Machine-learning estimates, not calculations

At the ML-HSE06 level, the H–F complex ($\mathrm{H_{i}}$–$\mathrm{F_{As}}$) in zinc-blende gallium arsenide (remark: shallow levels aren't counted) shows a transition level above valence band (+1/-1) of 1.13 eV.

According to ML-predicted HSE06, the Sc–Be complex ($\mathrm{Sc_{Ga}}$–$\mathrm{Be_{Ga}}$) in monoclinic gallium oxide has a binding energy (positive if they attract) (Be_Ga(-1) + Sc_Ga(0) → Be_Ga–Sc_Ga(-1)) of 0.11 eV.

At the ML-predicted HSE06 level, Ag on C's site next to O on C's site in C in Fd-3m shows a binding energy (positive if they attract) (Ag_C(-1) + O_C(+1) → Ag_C–O_C(0)) of 5.72 eV.

At the ML-estimated HSE06 level, diffusion of the $\mathrm{Cl_{As}}$-$\mathrm{V_{As}}$ complex in zinc-blende aluminum arsenide (singly negative) shows a migration barrier of 2.78 eV.

At the ML-HSE06 level, the Ge–Ge complex ($\mathrm{Ge_{In}}$–$\mathrm{Ge_{In}}$) in bixbyite indium oxide in Ia-3, #206 shows a binding energy (positive if they attract) (between neutral defects) of -0.3 eV.

According to surrogate HSE06, the Sr–Ag complex ($\mathrm{Sr_{Mg}}$–$\mathrm{Ag_{Mg}}$) in periclase (magnesium oxide) has a binding energy (positive if they attract) (between neutral defects) of 0.14 eV.

At the ML-estimated HSE06 level, the Ge–Ga complex ($\mathrm{Ge_{Si}}$–$\mathrm{Ga_{N}}$) in β-silicon nitride shows a binding energy (positive if they attract) (Fermi level at the valence band's top) of 1.23 eV.

According to ML-HSE06, the Cl–Mg complex ($\mathrm{Cl_{i}}$–$\mathrm{Mg_{Ca}}$) in calcium fluoride in Fm-3m, #225 (remark: shallow levels aren't counted) has a transition level below conduction band (+1/0) of 6.94 eV.

At the ML-HSE06 level, the W–Be complex ($\mathrm{W_{Zn}}$–$\mathrm{Be_{In}}$) in IGZO in P2/m, #10 (an ordered alloy) (remark: shallow levels aren't counted) shows a transition level above valence band (+3/+2) of 1.9 eV.

According to surrogate HSE06, the Co–B complex ($\mathrm{Co_{i}}$–$\mathrm{B_{In}}$) in CuAu-I ordered In$_{0.5}$Ga$_{0.5}$As (an ordered alloy) has a binding energy (positive if they attract) (between neutral defects) of 0.15 eV.

At the ML-predicted HSE06 level, the Te–Cu complex ($\mathrm{Te_{Si}}$–$\mathrm{Cu_{Si}}$) in c-silicon (remark: shallow levels aren't counted) shows a transition level below conduction band (+1/0) of 0.85 eV.

At the ML-estimated HSE06 level, the Fe–C complex ($\mathrm{Fe_{i}}$–$\mathrm{C_{i}}$) in 4H-silicon carbide in P6$_3$mc, #186 (remark: shallow levels aren't counted) shows a transition level below conduction band (+1/0) of 1.37 eV.